Estimated by a model fitted to DFT

monoclinic O<sub>2</sub>Zr, F<sub>O</sub>-Re<sub>Zr</sub> complex
functional: ML-predicted HSE06 hybrid DFT
remark: shallow levels aren't counted
(2−/−) thermodynamic transition level above the valence band edge: 5.21 eV

baddeleyite-type HfO<sub>2</sub>, B<sub>Hf</sub>-Te<sub>O</sub> complex
functional: ML-estimated HSE06 hybrid DFT
remark: shallow levels aren't counted
(5+/7+) thermodynamic transition level above the valence band edge: 0.69 eV